Rough figures, taken from calculations and perturbed at random

{"formula": "α-Al2O3", "sg": "R-3c", "case": "single Al vacancy and Si at a site normally held by Al on neighbouring sites", "xc": "approximate HSE06", "remark": "Si_Al–v_Al can rearrange into a lower defect", "depth of the +1/0 level below the CBM [eV]": 6.97}
{"formula": "monoclinic HfO2", "sg": "P21/c", "case": "complex of C at an O site and S substituting for O", "xc": "approximate HSE06", "remark": "the host may rearrange around C_O–S_O(+8); C_O–S_O(+8) may not be converged; C_O–S_O(+6) may not be converged; a level of C_O–S_O may be missing", "+8/+6 ionization level above the VBM [eV]": 0.61}